Surrogate-model predictions

formula, symmetry, case, functional, remark, result
4H-SiC, -, (Mg_C + Cl_C) complex, ML-predicted hybrid DFT (HSE06), shallow levels aren't counted, (1-/0) charge transition level above the VBM 2.73 eV
monoclinic ZrO₂, -, (Clᵢ + La_Zr) complex, ML-hybrid DFT (HSE06), shallow levels aren't counted, (1-/0) charge transition level above the VBM 2.56 eV
wurtzite AlN, P63mc, Fe on Al's site next to a vacancy of Al, ML-estimated hybrid DFT (HSE06), shallow levels aren't counted, (0/1+) charge transition level above the VBM 0.93 eV
2H-MoS₂, -, (Sn_Mo + C_S) complex, ML-estimated hybrid DFT (HSE06), shallow levels aren't counted, (1-/0) charge transition level above the VBM 0.23 eV
ceria (CeO₂), -, (Ga_Ce + C_O) complex, estimated hybrid DFT (HSE06), shallow levels aren't counted, (3-/2-) charge transition level above the VBM 3.04 eV
alpha-quartz SiO2, P3221, Ca on Si's site next to interstitial Be, ML-predicted hybrid DFT (HSE06), shallow levels aren't counted, (2-/1-) charge transition level above the VBM 6.59 eV
diamond cubic Si, Fd-3m, Au on Si's site next to interstitial Co, ML-hybrid DFT (HSE06), shallow levels aren't counted, (1-/0) charge transition level above the VBM 0.76 eV
β-Ga₂O₃, -, (Sc_Ga + Fe_Ga) complex, ML-predicted hybrid DFT (HSE06), shallow levels aren't counted, (1-/0) charge transition level above the VBM 3.74 eV
tetragonal TiSrO₃, I4/mcm, (V_Ti + Li_Ti) complex, ML-predicted hybrid DFT (HSE06), shallow levels aren't counted, (3-/1-) charge transition level above the VBM 1.25 eV
monoclinic HfO2, P21/c, Ba on Hf's site next to interstitial Fe, surrogate hybrid DFT (HSE06), shallow levels aren't counted, (2+/4+) charge transition level above the VBM 0.42 eV
beta-Si₃N₄, -, (O_N + Ca_Si) complex, estimated hybrid DFT (HSE06), shallow levels aren't counted, (0/1+) charge transition level above the VBM 0.64 eV
α-Al2O3, R-3c, Se on O's site next to interstitial F, ML-predicted hybrid DFT (HSE06), shallow levels aren't counted, (0/1+) charge transition level above the VBM 2.6 eV
C, Fd-3m, Ca on C's site next to Si on C's site, ML-estimated hybrid DFT (HSE06), shallow levels aren't counted, (1+/2+) charge transition level above the VBM 0.49 eV
GaN (gallium nitride), -, (Re_Ga + C_Ga) complex, ML-predicted hybrid DFT (HSE06), shallow levels aren't counted, (1+/2+) charge transition level above the VBM 2.12 eV
diamond-cubic Ge, Fd-3m, interstitial Cl next to interstitial N, surrogate hybrid DFT (HSE06), shallow levels aren't counted, (0/2+) charge transition level above the VBM 0.03 eV
α-quartz GeO₂, P3₁21, (Mn_Ge + Cu_Ge) complex, surrogate hybrid DFT (HSE06), shallow levels aren't counted, (3-/2-) charge transition level above the VBM 4.68 eV
c-In₂O₃, -, (Sc_In + Na_In) complex, estimated hybrid DFT (HSE06), shallow levels aren't counted, (1-/0) charge transition level above the VBM 0.92 eV
anatase TiO₂, I4₁/amd, (Si_O + Al_Ti) complex, ML-estimated hybrid DFT (HSE06), shallow levels aren't counted, (1+/3+) charge transition level above the VBM 3.17 eV
Si₂N₂O, Cmc2₁, (Clᵢ + Cl_O) complex, surrogate hybrid DFT (HSE06), shallow levels aren't counted, (0/1+) charge transition level above the VBM 1.56 eV
CaF₂ (calcium fluoride), Fm3̄m, (Cuᵢ + Caᵢ) complex, ML-predicted hybrid DFT (HSE06), shallow levels aren't counted, (1-/0) charge transition level above the VBM 9.36 eV
InGaZnO₄ (indium gallium zinc oxide), P2/m, "(V_Ga + Fe_Ga) complex, alloy with ordered site occupancy", surrogate hybrid DFT (HSE06), shallow levels aren't counted, (3-/2-) charge transition level above the VBM 1.87 eV